Estimates for ideal, clean interfaces

Within estimated r2SCAN+rVV10, platinum(100) (Fm3̄m)/titanium disilicide (001) (Fddd) is found to have a work of separation of 5.15 J/m².

lanthanum gallate (100) with an iridium(001) overlayer was studied in estimated r2SCAN+rVV10 (remark: this method failed a lab check: a work of adhesion's change between two substrates), where its work of separation equals 1.99 J/m².

MgCu₂(111) (Fd3̄m)/trinickel diselenide (011̄2) (R32) was studied in estimated r2SCAN+rVV10, where its work of separation equals 1.57 J/m².

LaZn(100) (Pm3̄m)/lanthanum ferrite (100) (Pnma) was studied in estimated r2SCAN+rVV10 (remark: this method failed a lab check: work of separation), where its work of separation equals 2.18 J/m².

Within estimated r2SCAN+rVV10, Fm-3m SrSe(100) on Fm-3m PbTe(100) is found to have a work of separation of 0.8 J/m².

Within estimated r2SCAN+rVV10, molybdenum phosphide (0001) (P6̄m2)/zinc aluminum telluride (100) (I4̄) (remark: this method failed a lab check: work of separation) is found to have a work of separation of 2.06 J/m².

Within estimated r2SCAN+rVV10, TiGa₃(001) (I4/mmm)/PtIn₂(110) (Fm3̄m) is found to have a work of separation of 2.25 J/m².

Within estimated r2SCAN+rVV10, Cmcm BaZnOS(011) on R-3m NaYS2(0001) is found to have a work of separation of 1.08 J/m².

Within estimated r2SCAN+rVV10, hexaindium heptasulfide (001) (P2₁/m)/RbLaSe₂(0001) (R3̄m) is found to have a work of separation of 0.25 J/m².

Within estimated r2SCAN+rVV10, ytterbium disilicide (112̄0) (P6/mmm)/Ti₂InN(0001) (P6₃/mmc) is found to have a work of separation of 3.22 J/m².

Within estimated r2SCAN+rVV10, Ibam SiSe2(110) on Cmcm AgCuS(110) is found to have a work of separation of 0.43 J/m².

aluminum(110) (Fm3̄m)/molybdenum monoboride (001) (I4₁/amd) was studied in estimated r2SCAN+rVV10, where its work of separation equals 2.89 J/m².

Within estimated r2SCAN+rVV10, I41/amd MoB(001) on Cmcm CaPtO3(011) (remark: this method failed a lab check: work of separation) is found to have a work of separation of 2.96 J/m².

Within estimated r2SCAN+rVV10, silver(100) (Fm3̄m)/niobium-germanium(100) (Pm3̄n) is found to have a work of separation of 2.54 J/m².

Within estimated r2SCAN+rVV10, CoGa(110) (Pm3̄m)/MgAu(111) (Pm3̄m) is found to have a work of separation of 2.24 J/m².

Within estimated r2SCAN+rVV10, diiridium phosphide (111) (Fm3̄m)/barium fluoride (111) (Fm3̄m) (remark: this method failed a lab check: work of separation) is found to have a work of separation of 0.44 J/m².

aluminum nitride (101̄0) with a zirconium(0001) overlayer was studied in estimated r2SCAN+rVV10 (remark: this method failed its lab check), where its work of separation equals 2.88 J/m².

Within estimated r2SCAN+rVV10, aluminum tantalate (010) (Pbcn)/lithium hexafluorozirconate (101̄0) (P3̄1m) is found to have a work of separation of 1.38 J/m².

Within estimated r2SCAN+rVV10, ThIr₅(0001) (P6/mmm)/silicon(100) (Fd3̄m) (remark: this method failed a lab check: work of separation) is found to have a work of separation of 5.18 J/m².

Within estimated r2SCAN+rVV10, Ti₃AlC(110) (Pm3̄m)/Ba₃W₂O₉(011̄2) (R3̄c) (remark: this method failed a lab check: work of separation) is found to have a work of separation of 1.98 J/m².

zinc selenide (100) (F4̄3m)/bismuth indate (110) (Pna2₁) was studied in estimated r2SCAN+rVV10, where its work of separation equals 0.84 J/m².

Within estimated r2SCAN+rVV10, P63/mmc Ta4AlC3(0001) on P3121 IrGe4(0001) is found to have a work of separation of 4.01 J/m².

Within estimated r2SCAN+rVV10, P63/mmc AuSn(0001) on Fd-3m LaNi2(100) is found to have a work of separation of 3.01 J/m².

indium(110) (I4/mmm)/lanthanum monotelluride (100) (Fm3̄m) was studied in estimated r2SCAN+rVV10, where its work of separation equals 1.26 J/m².